## V (110) in contact with Sr-ended SrHfO3 (010)
ML-r2SCAN+rVV10 with HSE06 band edges results
barrier height ΦBn: 1.3 eV

## Zr (0001) in contact with CaF2 (110)
ML-r2SCAN+rVV10 with HSE06 band edges results
barrier height ΦBn: 2.8 eV

## Al (001) in contact with ZnTiO3 (10−14)
ML-r2SCAN+rVV10 with HSE06 band edges results
barrier height ΦBn: 0.8 eV

## Au(001) on CaO(001) (rock salt structure)
ML-r2SCAN+rVV10 with HSE06 band edges results
barrier height ΦBn: 3.4 eV

## RuAl(110) on MgO(110) (rock salt structure)
ML-r2SCAN+rVV10 with HSE06 band edges results
barrier height ΦBn: 2.9 eV

## Co(0001) on LiYF4(112) (scheelite structure)
ML-r2SCAN+rVV10 with HSE06 band edges results
barrier height ΦBn: 4.2 eV

## Pb (111) in contact with ThO2 (111)
ML-r2SCAN+rVV10 with HSE06 band edges results
barrier height ΦBn: 2.5 eV

## Au (111) in contact with BiOCl (001)
ML-r2SCAN+rVV10 with HSE06 band edges results
barrier height ΦBn: 0.4 eV